{"compound": "ordered CsBa1.5Ca0.5GaI8", "space_group": "C2/c, No. 15", "method": "ML-r²SCAN and r²SCAN+rVV10", "static dielectric constant": 8}